tetragonal MgF<sub>2</sub>(101)/hexagonal CaTa<sub>4</sub>O<sub>11</sub>(11-20) junction | ML-r2SCAN+rVV10 with HSE06 band edges | VBO (MgF<sub>2</sub> relative to CaTa<sub>4</sub>O<sub>11</sub>): -2.43 eV
Al<sub>3</sub>Fe<sub>3</sub>Ge<sub>5</sub>(001) slab [C2/m, #12] | ML-DFT-r2SCAN | work function: 4.65 eV